Approximate values: calculated results with some random noise added.

We report the approximate HSE06 binding energy (neutral pair from neutral constituents, > 0 is attractive) for a nearest-neighbor v_{N}–Si_{N} pair in β-Si3N4 (P63/m) as about 3.7 eV.
Approximate HSE06 predicts the binding energy (neutral pair from neutral constituents, > 0 is attractive) for a nearest-neighbor H_{i}–v_{Si} pair in zincblende SiGe (F-43m, alloy in an ordered configuration) to be 2.1 eV.
According to approximate HSE06, the binding energy (neutral pair from neutral constituents, > 0 is attractive) for a nearest-neighbor K_{i}–S_{O} pair in low quartz (SiO2) (remark: the host may rearrange around S_O–K_i(0)) equals 0.3 eV.
For Ge on Si's site next to interstitial Co in diamond cubic Si (Fd-3m), the binding energy (neutral pair from neutral constituents, > 0 is attractive) expected from approximate HSE06 is about -0.2 eV.
We consider F on O's site next to a vacancy of O in HfZrO4 (Pc, an ordered alloy), for which the approximate HSE06 binding energy (neutral pair from neutral constituents, > 0 is attractive) is 0.31 eV.
When Nb on Hf's site next to interstitial F in monoclinic HfO2 (P21/c) (remark: Nb_Hf–F_i can rearrange into a lower defect; the host may rearrange around F_i(0); F_i can rearrange into a lower defect) is treated with approximate HSE06, the binding energy (neutral pair from neutral constituents, > 0 is attractive) is about 3.02 eV.
At the approximate HSE06 level, the binding energy (neutral pair from neutral constituents, > 0 is attractive) for a nearest-neighbor v_{Ga}–In_{Ga} pair in zincblende GaAs (F-43m) (remark: In_Ga–v_Ga can rearrange into a lower defect; v_Ga can rearrange into a lower defect) is about 0.48 eV.
The table lists the approximate HSE06 binding energy (neutral pair from neutral constituents, > 0 is attractive) for a nearest-neighbor S_{As}–In_{Ga} pair in zincblende GaAs as about -0.11 eV.
Density functional theory with approximate HSE06 puts the binding energy (neutral pair from neutral constituents, > 0 is attractive) for a nearest-neighbor Sc_{Si}–P_{C} pair in 4H-SiC at 3.40 eV.
The approximate HSE06 prediction for the binding energy (neutral pair from neutral constituents, > 0 is attractive) of a nearest-neighbor N_{O}–N_{O} pair in monoclinic HfO2 (P21/c) is 1.21 eV.
Going by approximate HSE06, the binding energy (neutral pair from neutral constituents, > 0 is attractive) for Cu on Ga's site next to Mg on Ga's site in zinc-blende GaAs (F-43m) should be 0.29 eV.
Here the binding energy (neutral pair from neutral constituents, > 0 is attractive) for a nearest-neighbor Re_{Mo}–O_{S} pair in 2H-MoS2 (P63/mmc) (remark: the donor level of Re_Mo is probably too deep) is given by approximate HSE06 as about 0.76 eV.
We report the approximate HSE06 binding energy (neutral pair from neutral constituents, > 0 is attractive) for a nearest-neighbor C_{P}–Be_{In} pair in zincblende InP (F-43m) as about 0.40 eV.
Based on approximate HSE06, the binding energy (neutral pair from neutral constituents, > 0 is attractive) for a nearest-neighbor Mg_{Ga}–Be_{Ga} pair in wurtzite GaN is estimated at about 0.72 eV.
